Surrogate-model predictions for real and hypothetical materials.

With ML-r2SCAN with HSE06 band edges, we obtain for IrO2 on a H-terminated diamond(111) substrate (remark: this method failed a lab check) an n-type barrier height of 4.88 eV.